compound & functional & n-type Schottky barrier [eV] \\
\hline
Pb(001) on Zr-ended CaZrO3(010) (orthorhombic perovskite structure) & ML-r2SCAN+rVV10 with HSE06 band edges & 2.17 \\
Ti(0001)/AlPO4(10−12) (berlinite structure) interface & ML-r2SCAN+rVV10 with HSE06 band edges & 2.63 \\
Fe(110)/LiF(001) (rock salt structure) interface & ML-r2SCAN+rVV10 with HSE06 band edges & 5.75 \\
Sr(111) on MgF2(100) (rutile structure) & ML-r2SCAN+rVV10 with HSE06 band edges & 1.25 \\
Os(0001)/TiO2(110) (brookite structure) interface & ML-r2SCAN+rVV10 with HSE06 band edges & 0.59 \\
Tl(0001) on SrF2(111) (fluorite structure) & ML-r2SCAN+rVV10 with HSE06 band edges & 3.02 \\
Rh(111)/MgO(001) (rock salt structure) interface & ML-r2SCAN+rVV10 with HSE06 band edges & 3.89 \\
Na(110) on YTaO4(−111) (M′-fergusonite structure) & ML-r2SCAN+rVV10 with HSE06 band edges & 0.67 \\